Na42Li6Sb7AsN8 (space group P1, no. 1)
functional: ML-r²SCAN+rVV10
electron band mass: 0.199 mₑ

MnGe2Se4 (space group P-1)
functional: ML-r²SCAN+rVV10
remark: without LO-TO splitting
top zone-centre optical mode: 254 cm⁻¹

ZnAlSbSe (space group R3m, no. 160), (11-20) slab
functional: ML-r²SCAN+rVV10
ionization potential (IP): 5.21 eV

amorphous Ni93La7 oxynitride with 33% N
functional: ML-r²SCAN with HSE06's shift
remark: a learned potential made the glass; this method failed a lab check
estimated optical band gap E_g from the Tauc plot: 3.04 eV

AcOI (space group Imm2, no. 44), Ac-site vacancy
functional: ML-r²SCAN+rVV10 with HSE06 band edges
remark: further charges may be stable
(0/−) charge transition level above the VBM: 1.00 eV

AgCdAlTe3 (space group Cm)
functional: ML-r2SCAN
r2SCAN-BTE orientationally averaged lattice thermal conductivity at 300 K in the isotopically pure limit: 1.92 W/mK

film of ZrTe(10-10) on Sr3BiN(100)
functional: ML-r²SCAN+rVV10 with HSE06 band edges
remark: this method failed a lab check
Φ_Bn: 0.63 eV

PdTe2/MoTe2 monolayer contact
functional: ML-r²SCAN+rVV10
unrelaxed work of adhesion: 0.31 J/m^2

Ta2Co/Si(111) metal-semiconductor junction
functional: ML-r²SCAN with HSE06 band edges
remark: this method failed a lab check
Φ_Bn: 0.52 eV

amorphous Zn52Si37Sb11 oxide
functional: ML-r²SCAN+rVV10
remark: a learned potential made the glass
Young's modulus: 81 GPa

N3Se3F3 (space group R-3), P on Se's site
functional: an ML model of the study of a defect (r²SCAN+rVV10, against HSE06's band edges)
remark: further charges may be stable
defect formation energy (DFE) with E_F at the center of the band gap, under defect-favoring growth conditions: 2.62 eV

LaGa0.25Y0.75O3/BaHf0.25Ti0.75O3 on SrTiO3(001)
functional: an ML model of a dielectric-dependent hybrid + SOC
remark: this method failed a lab check
valence band discontinuity ΔE_v (positive if higher in LaGa0.25Y0.75O3): 0.02 eV

TaNiB2 (space group Pnnm, no. 58)
functional: ML-r2SCAN
Drude plasma energy ħΩ_p: 3.34 eV

SrH3ClF4 (space group I-4m2, no. 119)
functional: ML-r²SCAN+rVV10
incompressibility: 40.8 GPa

TcB3O8 (space group P212121)
functional: ML-r²SCAN+rVV10
formation energy from the elements: -2.10 eV atom⁻¹

Rb3Cs2F6 (space group I4/mmm, no. 139)
functional: ML-r2SCAN
formation energy from the elements: -2.65 eV atom⁻¹